Crystal; Theory; Remark; Separation work [J/m^2]
gold(001) on top of vanadium carbide (001); ML-r2SCAN+rVV10; this method failed a lab check; 1.83
lithium(110) on top of MoSi-terminated pentamolybdenum trisilicide (110); ML-r2SCAN+rVV10; this method failed a lab check; 2.31
iridium(001) on top of barium oxide (110); ML-r2SCAN+rVV10; this method failed a lab check; 1.81
Ta(110) on CeO2(111) (fluorite structure); ML-r2SCAN+rVV10; this method failed a lab check; 2.92
palladium(111) on top of molybdenum monoboride (112); ML-r2SCAN+rVV10; this method failed a lab check; 4.22
Li(110) on CaZrO3(001) (orthorhombic perovskite structure); ML-r2SCAN+rVV10; this method failed a lab check; 1.18
palladium(111) on top of zirconium disilicide (001); ML-r2SCAN+rVV10; this method failed a lab check; 4.44
V(110) on Si2N2O(110) (sinoite structure); ML-r2SCAN+rVV10; this method failed a lab check; 2.94
Rh(111) on Ta-ended Ta2B(001) (CuAl2 structure); ML-r2SCAN+rVV10; this method failed a lab check; 6.14
Bi(0001) on Sr-ended SrSnO3(010) (orthorhombic perovskite structure); ML-r2SCAN+rVV10; this method failed a lab check; 0.37
potassium(110) on top of C49-type titanium disilicide (111); ML-r2SCAN+rVV10; this method failed a lab check; 1.01
tin(100) on top of V-terminated vanadium diboride (0001); ML-r2SCAN+rVV10; this method failed a lab check; 3.45
palladium(111) on top of magnesium titanate (10−14); ML-r2SCAN+rVV10; this method failed a lab check; 1.09
In(101) on B-ended ScB2(11−21) (aluminium diboride structure); ML-r2SCAN+rVV10; this method failed a lab check; 1.95
aluminum(001) on top of MoSi-terminated pentamolybdenum trisilicide (110); ML-r2SCAN+rVV10; this method failed a lab check; 3.42
Os(0001) on WSi2(110) (molybdenum disilicide structure); ML-r2SCAN+rVV10; this method failed a lab check; 5.27
La(001) on TaN(10−11) (ε-TaN structure); ML-r2SCAN+rVV10; this method failed a lab check; 2.87
Sb(0001) on Na2O(111) (antifluorite structure); ML-r2SCAN+rVV10; this method failed a lab check; 0.32
beryllium(0001) on top of molybdenum diboride (01−12); ML-r2SCAN+rVV10; this method failed a lab check; 3.27
niobium(110) on top of disilicon dinitride oxide (110); ML-r2SCAN+rVV10; this method failed a lab check; 2.55
Ti(0001) on Y-ended YB2(0001) (aluminium diboride structure); ML-r2SCAN+rVV10; this method failed a lab check; 3.19
lanthanum(111) on top of baddeleyite-type zirconia(001); ML-r2SCAN+rVV10; this method failed a lab check; 1.93
CuZn(110) on top of tellurium dioxide (101); ML-r2SCAN+rVV10; this method failed a lab check; 0.74
antimony(0001) on top of copper aluminum oxide (01−12); ML-r2SCAN+rVV10; this method failed a lab check; 0.45
Li(110) on Ti-ended Ti2AlN(0001) (211 MAX structure); ML-r2SCAN+rVV10; this method failed a lab check; 2.21
TiAl(101) on Sn-ended Ti2SnC(0001) (211 MAX structure); ML-r2SCAN+rVV10; this method failed a lab check; 2.68
Rh(111) on K-ended KMgF3(001) (cubic perovskite structure); ML-r2SCAN+rVV10; this method failed a lab check; 0.38
cadmium(0001) on top of CoO-terminated PtCoO2(01−11); ML-r2SCAN+rVV10; this method failed a lab check; 1.76
silver(111) on top of cobalt monosilicide (110); ML-r2SCAN+rVV10; this method failed a lab check; 2.14
TiAl(101) on NbSi2(0001) (C40 structure); ML-r2SCAN+rVV10; this method failed a lab check; 3.99
ruthenium(0001) on top of dimolybdenum carbide (110); ML-r2SCAN+rVV10; this method failed a lab check; 4.70
molybdenum(110) on top of calcium carbonate (10−14); ML-r2SCAN+rVV10; this method failed a lab check; 0.86